At the ML-DFT (r2SCAN) level, Ba4Sr3Ca4 [C2/m] shows a free-carrier plasma frequency of 1.45 eV.

According to ML-r²SCAN, from the Fermi surface, intermetallic TaNi9Sn2 [P4/mmm, tetragonal] has a directionally averaged Drude plasma energy of 2.07 eV.

At the ML-DFT (r2SCAN) level, ordered Au2In0.5Al0.5 [P-62m, hexagonal] shows a free-carrier plasma frequency of 6.34 eV.

According to ML-r²SCAN+rVV10, Nb3SbS6 [P-6m2] has a free-carrier plasma frequency of 2.01 eV.

According to ML-DFT (r2SCAN), Ca2Mg23Sc2AlSi3 [Pm] has a free-carrier plasma frequency of 3.07 eV.

According to ML-DFT (r2SCAN), intermetallic ScPt2NiGa2 [P-3m1, trigonal] has a free-carrier plasma frequency of 5.44 eV.

According to ML-DFT (r2SCAN), intermetallic TaV5 [Cmmm, orthorhombic] has a free-carrier plasma frequency of 4.89 eV.

At the ML-DFT (r2SCAN) level, intermetallic CaPtNbGa5 [Imm2, orthorhombic] shows a free-carrier plasma frequency of 3.71 eV.

According to ML-DFT (r2SCAN), ScAu5Zn4 [P4/mmm] has a free-carrier plasma frequency of 6.94 eV.

According to ML-DFT (r2SCAN), Hf24Ti16Al10Co5 [P-3m1] has a free-carrier plasma frequency of 1.59 eV.

According to ML-DFT (r2SCAN), Sr4CaZn2Ga2Pt2 [Cmc2_1, orthorhombic] has a free-carrier plasma frequency of 2.71 eV.

At the ML-DFT (r2SCAN) level, Ti5SiSb3 [P6_3/mcm, hexagonal] shows a free-carrier plasma frequency of 2.25 eV.

According to ML-DFT (r2SCAN), MoNb4C4 [I4/m] has a free-carrier plasma frequency of 3.93 eV.

At the ML-DFT (r2SCAN) level, intermetallic TaW14Mo [Cmmm, orthorhombic] shows a free-carrier plasma frequency of 6.71 eV.

According to ML-DFT (r2SCAN), intermetallic Hf3Pd12Ga [P4/mmm, tetragonal] has a free-carrier plasma frequency of 2.70 eV.

According to ML-DFT (r2SCAN), LaSc9Si4 (lanthanum scandium silicide) [I4/mcm, tetragonal] has a free-carrier plasma frequency of 1.68 eV.

According to ML-DFT (r2SCAN), intermetallic Co3Ni [Fm-3m, cubic] has a free-carrier plasma frequency of 7.36 eV.

According to ML-DFT (r2SCAN), Ba2Pd3P4 (barium palladium phosphide) [Ibam, orthorhombic] has a free-carrier plasma frequency of 3.09 eV.

At the ML-DFT (r2SCAN) level, Eu2OBr3 [C2/m, monoclinic] shows a free-carrier plasma frequency of 0.27 eV.

At the ML-DFT (r2SCAN) level, intermetallic Ti2CuAu [P4/nmm, tetragonal] shows a free-carrier plasma frequency of 3.73 eV.

According to ML-DFT (r2SCAN), intermetallic Ba2Pt3 [C2/m, monoclinic] has a free-carrier plasma frequency of 2.31 eV.

At the ML-DFT (r2SCAN) level, TbCu2B2 (terbium copper boride) [I4/mmm, tetragonal] shows a free-carrier plasma frequency of 5.50 eV.

According to ML-DFT (r2SCAN), intermetallic ZrCdIn [P-62m, hexagonal] has a free-carrier plasma frequency of 2.07 eV.

According to ML-DFT (r2SCAN), Sr2Ni3Sb4 (strontium nickel antimonide) [P-4m2, tetragonal] has a free-carrier plasma frequency of 3.62 eV.

At the ML-DFT (r2SCAN) level, Nb2Al5V6Fe3Rh4 [I4/mmm] shows a free-carrier plasma frequency of 2.36 eV.

At the ML-DFT (r2SCAN) level, Sr8Ga5As15Rh12 [Ibam] shows a free-carrier plasma frequency of 2.35 eV.

According to ML-DFT (r2SCAN), V5B2S2 [Cmce, orthorhombic] has a free-carrier plasma frequency of 2.20 eV.

At the ML-DFT (r2SCAN) level, intermetallic Zr3Cu3Pt2 [P6_3/mcm, hexagonal] shows a free-carrier plasma frequency of 3.03 eV.

According to ML-DFT (r2SCAN), V21C20H [C2/m] has a free-carrier plasma frequency of 3.75 eV.

At the ML-r²SCAN+rVV10 level, HfTaTe4 (hafnium tantalum telluride) [P2/m, monoclinic] shows a free-carrier plasma frequency of 3.51 eV.

At the ML-DFT (r2SCAN) level, intermetallic Tb6GaCs [P4_2/mmc, tetragonal] shows a free-carrier plasma frequency of 1.93 eV.

At the ML-DFT (r2SCAN) level, intermetallic RhPdZn6 [P4/mmm, tetragonal] shows a free-carrier plasma frequency of 6.71 eV.